# Estimates from a network trained on simulations for known or invented materials

[ML-r2SCAN] rhombohedral AgGdTe₂ [R-3m, no. 166]: formation enthalpy = -1.04 eV/atom
[ML-HSE06 on a learned potential's paths] tetragonal Ni₃In₂O₆ [I4/mmm, no. 139], oxygen vacancy hopping, ion charge: -2, path: the easiest: E_mig = 0.85 eV
[ML-r²SCAN+rVV10] cubic francium fluoride [Fm-3m, no. 225], (100) facet: ionization energy = 5.33 eV
[ML-r²SCAN+rVV10] As (0001)/h-BN monolayer junction: unrelaxed work of adhesion = 0.24 J/m^2
[ML-r²SCAN on a learned potential's paths] Ni3N [P6322], N migration by the interstitial mechanism, path: the easiest: E_mig = 1.51 eV
[ML-r²SCAN with HSE06 band edges] tetragonal Al₂SnSe [I-42d, no. 122], Snᵢ center, optimal growth conditions for forming the defect (remark: further charges may be stable): formation energy with the Fermi level at midgap = 2.62 eV
[ML-r²SCAN+rVV10] monoclinic C₆H₁₂MnN₈O₂ [C2/c, no. 15]: average electron effective mass = 7.5 m_0
[ML-r²SCAN+rVV10] glassy Al2O3/La2O3-doped TiO2 (8.6 mol% Al2O3 and 6.3 mol% La2O3) (remark: a learned potential made the glass): E = 122 GPa
[ML-r2SCAN] Ru₃Hf on a-ZrO₂ (remark: a learned potential made the glass): unrelaxed W_sep = 3.05 J/m^2
[ML-HSE06 on a learned potential's paths] orthorhombic BaCdF₄ [Cmc2₁, no. 36], migration of the fluorine interstitial, ion charge: -1, path: the easiest: E_mig = 0.32 eV
[ML-r²SCAN+rVV10] cubic CsNa₂Sb [Fm-3m, no. 225] (remark: without LO-TO splitting): top zone-centre optical mode = 145 cm⁻¹
[ML-r2SCAN] orthorhombic Hf₃Pt₂CuAgSn₂ [Imm2, no. 44], v_Cu[0] center, at the Cu-rich extreme: defect formation enthalpy ΔHf = 1.99 eV
[ML-r2SCAN] orthorhombic Tl₂PdTe₂ [Immm, no. 71], (012) facet: surface energy = 0.21 J/m^2
[ML-r²SCAN+rVV10] orthorhombic Ba₄Te₃Se [Pmn2₁, no. 31], (110) facet: ionization energy = 4.66 eV
[ML-r2SCAN] IrO₂/InGaAs₂ (001): interfacial energy per unit area (γ_int) = -1.27 J/m^2
[ML-r2SCAN] Rb3Nd9Ge3Se7S14 [I222]: modulus of rigidity = 24.5 GPa
[ML-r2SCAN] rhombohedral KSc₃Cr₂O₈(OH)₆ [R-3m, no. 166]: average electron effective mass = 8.6 m_0
[ML-r2SCAN] rhombohedral OsPt₇BeSi₃ [R3m, no. 160], (10-11) facet: surface energy = 1.95 J/m^2
[ML-r²SCAN+rVV10] RbGaSe3 [C2/m]: mean κ_lat at 300 K with no phonon–isotope scattering (r2SCAN phonon BTE) = 0.71 W/(m·K)
[ML-r²SCAN+rVV10] tetragonal Cd₂SnGeSb₄ [I-42m, no. 121]: estimated band-gap energy = 0.00 eV
[ML-r²SCAN+rVV10] amorphous Si85In15 oxynitride with 42% N (remark: a learned potential made the glass): E = 134 GPa
[ML-HSE06] tetragonal HgZn₃Se₄ [I-42m, no. 121]: modulus of rigidity = 24.8 GPa
[ML-r2SCAN] trigonal Y₂Sc₄Ag₂IrRu [P3m1, no. 156], (11-20) facet: r²SCAN adsorption energy of OOH = 1.12 eV
[ML-r²SCAN+rVV10] cubic FeCo (110)/defect chalcopyrite ZnAl₂Te₄ (100) interface (remark: this method failed a lab check): separation work = 1.47 J/m^2
[ML-r2SCAN] orthorhombic Ra₄HfSnO₈ [Pbam, no. 55]: modulus of rigidity = 52 GPa
[ML-r²SCAN+rVV10] orthorhombic ScAl₄Sb₅ [Imm2, no. 44], Al–Sc exchange defect, charge: 0: energy cost of swapping two nearby atoms = 0.12 eV
[ML-r²SCAN+rVV10] NbSe₂/SnSe monolayer junction: unrelaxed work of adhesion = 0.44 J/m^2
[ML-r²SCAN with HSE06 band edges] orthorhombic Ag₂GeS₃ [Cmc2₁, no. 36], Fe_Ge center (remark: further charges may be stable): E(0/-) - E_VBM = 0.64 eV
[ML-r²SCAN+rVV10] ScAl13Sb7As7 [R3]: hole mass = 0.58 m_0
[ML-r²SCAN with HSE06 band edges] orthorhombic RbTlGeO₃ [Pnnm, no. 58], v_Ge center, optimal growth conditions for forming the defect (remark: further charges may be stable): formation energy with the Fermi level at midgap = 3.50 eV
[ML-r2SCAN] Pt₃Mo on a-SiO₂ (remark: a learned potential made the glass): unrelaxed W_sep = 0.62 J/m^2
[ML-r²SCAN+rVV10 with HSE06 band edges] film of TaN (10-11) (P-6m2) on sillenite-type Bi₁₂SiO₂₀ (100), coincidence cell 3 (remark: this method failed a lab check): n-type Schottky barrier = 0.72 eV